Properties predicted by machine learning for known or invented materials (not calculations):

KSr2I5 (P2_1/c) / ML-HSE06 hybrid DFT / estimated band gap Eg: 4.76 eV